Estimates for ideal, clean interfaces

Q: What does ML-predicted r2SCAN+rVV10 give for Fd-3m HfW2(110) on R-3m Sr3P2O8(01-12) (remark: this method failed a lab check: work of separation)?
A: The work per unit area to separate the interface into two free surfaces is 1.75 J/m2.

Task: estimate the ML-predicted r2SCAN+rVV10 result for Rb₂Se (111) [Fm3̄m] deposited on GaPO₄ (101̄2) [P3₁21].
Answer: work per unit area to separate the interface into two free surfaces 0.67 J/m2